Surrogate-model predictions

When a cadmium fluoride (110)/aluminum phosphide (110) junction is calculated with ML-predicted r2SCAN+rVV10, the interfacial work of separation is 2.07 J/m².
When a gold(111)/beryllium(10-10) junction is calculated with ML-predicted r2SCAN+rVV10, the interfacial work of separation is 2.84 J/m².
When a CaTi<sub>2</sub>O<sub>4</sub>(001)/palladium monotelluride (10-10) junction is calculated with ML-predicted r2SCAN+rVV10, the interfacial work of separation is 1.9 J/m².
We ran ML-predicted r2SCAN+rVV10 on Im-3m Ta(110) on Fd-3m HfW2(111) and found that its interfacial work of separation is 6.05 J/m².
When a rubidium iodide (100)/lanthanum stannate (100) junction is calculated with ML-predicted r2SCAN+rVV10, the interfacial work of separation is 0.84 J/m².
When a mercuric iodide (001)/CdZnTe<sub>2</sub>(100) [zincblende (110)] junction is calculated with ML-predicted r2SCAN+rVV10, the interfacial work of separation is 0.21 J/m².
When a SrMg(110)/SrN<sub>6</sub>(011) junction is calculated with ML-predicted r2SCAN+rVV10 (remark: this method failed a lab check: work of separation), the interfacial work of separation is 0.75 J/m².
When a rhombohedral lanthanum aluminate (0001)/potassium selenide (111) junction is calculated with ML-predicted r2SCAN+rVV10, the interfacial work of separation is 0.82 J/m².
We ran ML-predicted r2SCAN+rVV10 on a NbIr<sub>3</sub>(111)/cobalt disilicide (111) junction and found that its interfacial work of separation is 4.31 J/m².
When I4/mmm WSi2(001) on I4/mcm CuAl2(101) is calculated with ML-predicted r2SCAN+rVV10, the interfacial work of separation is 2.57 J/m².
When C2/m Hf2Te(001) on Pm-3m VIr3(100) is calculated with ML-predicted r2SCAN+rVV10, the interfacial work of separation is 2.87 J/m².
When RuAl(110) on Y2SiO5(001) (X2 oxyorthosilicate structure) is calculated with ML-predicted r2SCAN+rVV10 (remark: this method failed a lab check: a work of adhesion's change between two substrates), the interfacial work of separation is 1.15 J/m².
We ran ML-predicted r2SCAN+rVV10 on P-31m Ta2N(11-2-1) on P6/mmm AlB2(10-11) and found that its interfacial work of separation is 3.54 J/m².
When a palladium(111)/CaAg(001) junction is calculated with ML-predicted r2SCAN+rVV10, the interfacial work of separation is 3.07 J/m².
We ran ML-predicted r2SCAN+rVV10 on a BaNbO<sub>3</sub>(100)/barium stannate (100) junction (remark: this method failed a lab check: work of separation) and found that its interfacial work of separation is 3.18 J/m².
When barium fluoride (110) with a lanthanum(001) overlayer is calculated with ML-predicted r2SCAN+rVV10 (remark: this method failed a lab check: a work of adhesion's change between two substrates), the interfacial work of separation is 0.67 J/m².
We ran ML-predicted r2SCAN+rVV10 on a titanium(0001)/PdCoO<sub>2</sub>(0001) junction and found that its interfacial work of separation is 7.82 J/m².
When Pbcn CaNb2O6(100) on R-3m CdCN2(11-20) is calculated with ML-predicted r2SCAN+rVV10, the interfacial work of separation is 0.89 J/m².
When Cr(110) on TaB(101) (CrB structure) is calculated with ML-predicted r2SCAN+rVV10 (remark: this method has passed no lab check, and failed one on pairs that react), the interfacial work of separation is 3.9 J/m².
When a Cu<sub>2</sub>CdSnTe<sub>4</sub>(001)/barium zirconate (100) junction is calculated with ML-predicted r2SCAN+rVV10, the interfacial work of separation is 0.8 J/m².
We ran ML-predicted r2SCAN+rVV10 on an Ir<sub>3</sub>Ge<sub>7</sub>(100)/tin(100) junction and found that its interfacial work of separation is 1.54 J/m².
When a SrHg(100)/ruthenium monosilicide (110) junction is calculated with ML-predicted r2SCAN+rVV10 (remark: this method failed a lab check: work of separation), the interfacial work of separation is 2.34 J/m².
When a chromium tetraboride (100)/Si<sub>3</sub>Ge(210) [diamond structure (310)] junction is calculated with ML-predicted r2SCAN+rVV10 (remark: this method failed a lab check: work of separation), the interfacial work of separation is 3.74 J/m².
When Ibam SiSe2(010) on Pm-3m SrZrO3(110) is calculated with ML-predicted r2SCAN+rVV10, the interfacial work of separation is 0.36 J/m².